Task: estimate the ML-r²SCAN result for Mg₄Ti₃Sn₉Ir₆Ru₂ (P-6m2, hexagonal).
Answer: ω_p,min 1.8 eV